ML-evGW0 gives Fe15CrP64 (C2, #5) a predicted band gap of 0.62 eV. ML-HSE06 gives PtK2ICl3 (Amm2, #38) a predicted band gap of 2.51 eV. ML-HSE06 gives In3Sm2LaO9 (Cm, #8) (remark: 4f levels left out) a predicted band gap of 3.85 eV. ML-HSE06 predicts that KFr2SbBr6 (Fm-3m, #225) has a predicted band gap of 3.55 eV. ML-HSE06 gives Nb5Ti4Li5SiO25 (P1, #1) a predicted band gap of 4.12 eV. ML-HSE06 predicts that TaCo2Te3 (P2_1/m, #11) has a predicted band gap of 0.00 eV. ML-HSE06 predicts that Zn6Ga11Al3Si6N26 (P3) has a predicted band gap of 3.99 eV. ML-HSE06 predicts that PdCs3F5 (Ibam, #72) has a predicted band gap of 4.30 eV. ML-DD-r²SCANH gives MgLiBP2 (I-4, #82) a predicted band gap of 1.89 eV. ML-HSE06 gives NaYMgF6 (P3) a predicted band gap of 9.85 eV. ML-HSE06 predicts that Rb2WO2Cl2F2 (Imm2) has a predicted band gap of 4.97 eV. an ML model of an optimally tuned hybrid with spin-orbit coupling gives YGaSe3 (Ama2) a predicted band gap of 2.71 eV. ML-G0W0 with spin-orbit coupling gives AlGaAg2Te4 (Pmn2_1, #31) a predicted band gap of 1.28 eV. ML-HSE06 predicts that Sc6SbAs3N2 (Ibam, #72) has a predicted band gap of 0.00 eV. ML-HSE06 predicts that Ga4NaCs3Te6Se2 (P2/c, #13) has a predicted band gap of 2.21 eV. ML-HSE06 predicts that Sr4Fe2Mo2O11 (C2/m) has a predicted band gap of 0.45 eV. ML-HSE06 predicts that BiYO2S (P2_1/m, #11) has a predicted band gap of 3.22 eV. ML-HSE06+D3 gives Mo7PaF48 (Immm, #71) a predicted band gap of 0.54 eV. ML-HSE06 predicts that ThLiCsTe3 (Cmcm, #63) has a predicted band gap of 2.31 eV. an ML model of an optimally tuned hybrid with spin-orbit coupling predicts that AgLi4Cl5 (Immm, #71) has a predicted band gap of 6.01 eV. ML-HSE06 gives Ge2Sb2Te2Se3 (P-3m1, #164) a predicted band gap of 0.40 eV. ML-HSE06 predicts that Ba2CaAs2 (I4/m) has a predicted band gap of 1.54 eV. an ML model of an optimally tuned hybrid with spin-orbit coupling predicts that SnMg2O4 (P1, #1) has a predicted band gap of 5.47 eV. ML-HSE06 gives MnRbK2Br6 (I4/mmm, #139) a predicted band gap of 0.94 eV.